Surrogate-model predictions for materials that may not exist (not simulated directly):

compound & symmetry & method & κL (avg., isotopically pure, 300 K, r2SCAN-BTE) [W/m-K] \\
\hline
SrHfSnS5 & Ima2 & ML-r2SCAN+rVV10 & 1.09 \\